Approximate values from a learned model (not first-principles results)

When BaY/a-HfO2 is calculated with ML-r2SCAN (remark: a learned potential made the glass; this method failed a lab check), the effective metal work function is 3.2 eV.